According to ML-r²SCAN, radium ruthenium oxide (RaRu2O5) (Imma) has a lead of parallel spins over the best other order of -48 meV per magnetic atom.